Approximate values: calculated results with some random noise added.

Based on approximate DFT-r2SCAN, the E(impurity at interface) − E(impurity in bulk Si) for an interfacial Ga_Ge or Ga_Si defect in the Si0.75Ge0.25/Si(110) heterostructure (sheet concentration of 1.19×10¹⁴ atoms/cm²) (remark: the alloy is an ordered stand-in) is estimated at about -0.17 eV.
The predicted dopant energy at the interface relative to that in bulk In0.25Ga0.75As for Se in place of As at the interface of In0.25Ga0.75As on GaAs(001) (1.56×10¹⁴ per cm²), using approximate DFT-r2SCAN, is about 0.00 eV.
Modelling an aluminum–oxygen divacancy (V_Al–V_O) in alpha-Al2O3 with approximate PBE0, one finds that the charge-state transition level (+1/0) referenced to the VBM is 1.50 eV.
Using approximate r²SCAN+rVV10, we find that the work of interfacial separation per unit area for Cr (110) on top of fluorite-structured BaF2 (111) (remark: this method failed a lab check: a work of adhesion's change between two substrates) is 0.7 J/m².
The approximate r²SCAN+rVV10 with HSE06 band edges functional places the conduction-band edge of OsSi above that of BaMg2Sb2 for a cubic OsSi (100)/trigonal BaMg2Sb2 (10-11) junction at about -0.06 eV.
Result for a F substitutional on O paired with a Hf vacancy (F_O–V_Hf) in ferroelectric orthorhombic HfO2 (remark: F_O–v_Hf(-5) may not be converged; F_O–v_Hf can rearrange into a lower defect), approximate DFT-r2SCAN level, charge-state transition level (-3/-5) referenced to the VBM: 5.0 eV.
Approximate r²SCAN with HSE06 band edges p-type SBH for the Si (100)/Er5Si3 interface, with N segregated at the interface (remark: this method failed its lab check; 4f levels left out): 1.30 eV.
What does approximate DFT-r2SCAN give for the minimum computed energy of the pair at 5.08 Å relative to the pair at its shortest separation (total charge -2) of a N substitutional on S paired with a Ta substitutional on Mo (N_S–Ta_Mo) in 2H-MoS2? about 0.06 eV.
